compound & theory & remark & density [g/cm³] \\
\hline
amorphous Fe53W17P21Ga9 & ML-DFT-r2SCAN & a learned potential made the glass & 9.60 \\
amorphous tin gallium tungsten zirconium oxide (Ga/(Sn+Ga+W+Zr) = 0.19, W/(Sn+Ga+W+Zr) = 0.14, Zr/(Sn+Ga+W+Zr) = 0.07) & ML-r²SCAN+rVV10 & a learned potential made the glass & 6.33 \\
amorphous Te59Ge35B6 oxide & ML-r²SCAN+rVV10 & a learned potential made the glass & 5.01 \\
amorphous Ga–As (86 at.% Ga and 14 at.% As) & ML-r²SCAN+rVV10 & a learned potential made the glass & 5.62 \\
amorphous As52Sb14Ge4Te30 & ML-r²SCAN+rVV10 & a learned potential made the glass & 5.41 \\
amorphous yttrium aluminum phosphorus silicon oxide (Al/(Y+Al+P+Si) = 0.28, P/(Y+Al+P+Si) = 0.25, Si/(Y+Al+P+Si) = 0.08) & ML-r²SCAN+rVV10 & a learned potential made the glass & 3.79 \\
amorphous Al69Sr18Si13 oxide & ML-r²SCAN+rVV10 & a learned potential made the glass & 3.22 \\
amorphous Zr55W25Mo20 & ML-DFT-r2SCAN & a learned potential made the glass & 9.62 \\